Machine-learning estimates for materials that may not exist:

With ML-r2SCAN meta-GGA, we obtain for BaAuAl₃ (I4mm) a reflectance at the dip of 48.8 %.
Calculations on Pt2TiAl (Fm-3m) with ML-r2SCAN meta-GGA yield a reflectance at the dip of 35.1 %.
Calculations on AgNi8 (I4/mmm) with ML-r2SCAN meta-GGA yield a reflectance at the dip of 59.8 %.
Calculations on WIr₄Zn₃ (P4/mmm) with ML-r2SCAN meta-GGA yield a reflectance at the dip of 51.6 %.
With ML-r2SCAN meta-GGA, we obtain for Sc₆CaSb₂ (P6̄2m) a reflectance at the dip of 35.6 %.
Calculations on Y3PdSb3Si2 (P-62m) with ML-r2SCAN meta-GGA yield a reflectance at the dip of 46.7 %.
Calculations on Sr₄Pt₇ (C222) with ML-r2SCAN meta-GGA yield a reflectance at the dip of 43.4 %.
Calculations on Te₂In₃ (Pnna) with ML-r2SCAN+rVV10 yield a reflectance at the dip of 49.1 %.
With ML-r2SCAN meta-GGA, we obtain for Cu5Al2Sn (I4/mcm) a reflectance at the dip of 62.0 %.
With ML-r2SCAN meta-GGA, we obtain for Mg₂Ga₃In (Cm) a reflectance at the dip of 70.2 %.
With ML-r2SCAN meta-GGA, we obtain for HfMgPt2Ta2 (P-3m1) a reflectance at the dip of 45.6 %.
Calculations on Sr₂Ag₄GeBi₃ (P4̄m2) with ML-r2SCAN meta-GGA yield a reflectance at the dip of 37.8 %.